Rough figures, taken from calculations and perturbed at random

The 1NN complex of C on the S sublattice with a single W vacancy in 2H-WS2 (P63/mmc) was studied in approximate HSE06, where its complex binding energy for total charge 0 equals 1.99 eV. Within approximate HSE06, a nearest-neighbor pair of a vacancy on the oxygen site and substitutional scandium on the magnesium sublattice in MgO (Fm-3m) is found to have a complex binding energy with E_F at the conduction band's bottom of 0.5 eV. A B_Si substitution paired with a Cl atom occupying a C site in 4H-SiC was studied in approximate HSE06, where its binding energy (positive if they attract) (B_Si(-1) + Cl_C(0) → B_Si–Cl_C(-1)) equals 1.66 eV. The La_Ca-F_i pair in fluorite CaF2 was studied in approximate HSE06 (remark: the host may rearrange around La_Ca–F_i(-1)), where its binding energy (positive if they attract) (La_Ca(0) + F_i(-1) → La_Ca–F_i(-1)) equals -0.16 eV.